Compound & Theory & Remark & Work of separation W_sep [J/m²] \\
\hline
SmRh(100) [Pm-3m]/Hf3Te2(001) [I4/mmm] interface & ML-r²SCAN+rVV10 & this method failed a lab check & 1.7 \\
Zr(0001) [P63/mmc]/As2Te3(201) [C2/m] interface & ML-r²SCAN+rVV10 & this method failed a lab check & 2.8 \\
P4/nmm SnO(001) on Pm-3m VIr3(100) & ML-r²SCAN+rVV10 & this method failed a lab check & 2.6 \\
Pr2O3(0001) [P-3m1]/HfTe2(0001) [P-3m1] interface & ML-r²SCAN+rVV10 & this method failed a lab check & 0.4 \\
MgBe2N2(10-11) [P-3m1]/Cu2CdGeTe4(103) [I-42m] interface & ML-r²SCAN+rVV10 & this method failed a lab check & 0.4 \\
KF(100) [Fm-3m]/HfZrO4(001) [P-1] [baddeleyite (001)] interface & ML-r²SCAN+rVV10 & this method failed a lab check & 0.9 \\
KPrO2(10-14) [R-3m]/SrCN2(01-12) [R-3m] interface & ML-r²SCAN+rVV10 & this method failed a lab check & 0.7 \\
Ti(0001) [P63/mmc]/Cu3VS4(100) [P-43m] interface & ML-r²SCAN+rVV10 & this method failed a lab check & 2.9 \\
P21/m TaSe3(10-1) on C2/c LiTa3O8(110) & ML-r²SCAN+rVV10 & this method failed a lab check & 0.3 \\
SrMg2Sb2(10-11) [P-3m1]/TiSi(110) [Pnma] interface & ML-r²SCAN+rVV10 & this method failed a lab check & 1.1 \\
Fm-3m Na2Te(110) on R3m BaTiO3(11-20) & ML-r²SCAN+rVV10 & this method failed a lab check & 0.8 \\
LiF(100) [Fm-3m]/LaCrO3(100) [Pnma] interface & ML-r²SCAN+rVV10 & this method failed a lab check & 0.8 \\
TaN(10-10) [P-6m2]/LiCl(100) [Fm-3m] interface & ML-r²SCAN+rVV10 & this method failed a lab check & 0.4 \\
P-3m1 Ag2F(10-10) on R-3c IrF3(01-12) & ML-r²SCAN+rVV10 & this method failed a lab check & 1.5 \\
GdGaO3(001) [Pnma]/NaInS2(10-14) [R-3m] interface, coincidence cell 3 & ML-r²SCAN+rVV10 & this method failed a lab check & 0.8 \\
Ni3S2(21-31) [R32]/SrP(10-10) [P-62m] interface & ML-r²SCAN+rVV10 & this method failed a lab check & 1.5 \\